Predictions of a model fitted to DFT for known or invented materials (not first-principles results):

When a Sr3P4 (110) [Fdd2]/Ba3In2O6 (001) [I4/mmm] junction is calculated with ML-r2SCAN+rVV10 (remark: this method failed a lab check), the work of separation is 0.80 J/m^2.